{"formula": "Ti3Zn4In", "sg": "#229", "case": "(110) facet", "xc": "an ML model of the study of adsorption in HSE06 (starting from r²SCAN's structures)", "CO adsorption energy (HSE06) [eV]": -2.45}
{"formula": "CuInAsSe", "sg": "C2/m", "case": "(001) surface", "xc": "an ML model of the study of adsorption in HSE06 (starting from r²SCAN+rVV10's structures)", "HCOO adsorption energy (HSE06) [eV]": -0.43}
{"formula": "Ti2Co3Sn2", "sg": "#160", "case": "(01-12) facet", "xc": "ML-RPBE", "H adsorption energy (RPBE) [eV]": -0.80}
{"formula": "ScPt2In", "sg": "#225", "case": "(111) facet", "xc": "ML-r²SCAN", "*NH3 adsorption energy ΔE from r2SCAN [eV]": -0.99}
{"formula": "CuScW2O8", "sg": "#148", "case": "(0001) facet", "xc": "an ML model of the study of adsorption in HSE06 (starting from r²SCAN's structures)", "Ead of H using HSE06 [eV]": 0.91}
{"formula": "Pd2CuAl", "sg": "#225", "case": "(110) facet", "xc": "an ML model of the study of adsorption in HSE06 (starting from r²SCAN's structures)", "CO adsorption energy (HSE06) [eV]": -1.06}
{"formula": "Hf3N", "sg": "#182", "case": "(20-21) facet", "xc": "ML-RPBE", "H adsorption energy (RPBE) [eV]": -1.16}
{"formula": "Sc3Ni20P6", "sg": "#225", "case": "(331) facet", "xc": "an ML model of the study of adsorption in HSE06+D4 (starting from r²SCAN's structures)", "adsorption energy E_ads of CO calculated using HSE06 with the D4 dispersion correction [eV]": -2.31}